Surrogate-model predictions

## tetragonal titanium diantimonide (101) deposited on bcc tantalum(100)
ML-predicted r2SCAN+rVV10 results
work of separation per unit area: 3.27 J/m^2

## fcc platinum(100) deposited on rhombohedral CaGa2As2(10-14)
ML-predicted r2SCAN+rVV10 results
remark: this method failed a lab check: work of separation
work of separation per unit area: 2.57 J/m^2

## Pu2C3-type yttrium sesquicarbide (100) deposited on orthorhombic V3B4(001)
ML-predicted r2SCAN+rVV10 results
work of separation per unit area: 2.9 J/m^2

## Pm-3n Mo3Ge(100) on R-3c Cr2O3(10-11)
ML-predicted r2SCAN+rVV10 results
remark: this method failed a lab check: work of separation
work of separation per unit area: 3.02 J/m^2

## cubic ScPt3(110) deposited on hexagonal tantalum disilicide (10-10)
ML-predicted r2SCAN+rVV10 results
work of separation per unit area: 5.05 J/m^2

## CsCl-type NdZn(111) deposited on delafossite cuprous chromite (11-20)
ML-predicted r2SCAN+rVV10 results
remark: this method failed a lab check: work of separation
work of separation per unit area: 2.22 J/m^2

## fcc silver(100) deposited on orthorhombic platinum digermanide (110)
ML-predicted r2SCAN+rVV10 results
work of separation per unit area: 1.62 J/m^2

## tetragonal PdHg(101) deposited on cubic HfW2(110)
ML-predicted r2SCAN+rVV10 results
work of separation per unit area: 3.48 J/m^2

## C40 tantalum digermanide (10-10) deposited on cubic TmAu(110)
ML-predicted r2SCAN+rVV10 results
work of separation per unit area: 2.83 J/m^2

## 1T-PdTe2(0001) deposited on trigonal MgAl2C2(0001)
ML-predicted r2SCAN+rVV10 results
remark: this method failed a lab check: work of separation
work of separation per unit area: 0.82 J/m^2

## hexagonal YCu5(0001) deposited on rhombohedral GST124(0001)
ML-predicted r2SCAN+rVV10 results
remark: this method failed a lab check: work of separation
work of separation per unit area: 1.45 J/m^2

## tetragonal tantalum tetratelluride (100) deposited on hexagonal CaAgAs(10-10)
ML-predicted r2SCAN+rVV10 results
remark: this method failed a lab check: work of separation
work of separation per unit area: 0.88 J/m^2

## rutile-structured germanium dioxide (101)/magnesium(0001) interface
ML-predicted r2SCAN+rVV10 results
remark: this method failed a lab check: a work of adhesion's change between two substrates
interface separation energy: 3.19 J/m^2

## monoclinic Pd5B2(201) deposited on orthorhombic Pd2B(010)
ML-predicted r2SCAN+rVV10 results
work of separation per unit area: 3.27 J/m^2

## hexagonal ruthenium(10-10) deposited on rock-salt gadolinium antimonide (100)
ML-predicted r2SCAN+rVV10 results
work of separation per unit area: 3.25 J/m^2

## Pbcm CaNb2O4(100) on Fd-3m ZnGa2O4(100)
ML-predicted r2SCAN+rVV10 results
work of separation per unit area: 2.15 J/m^2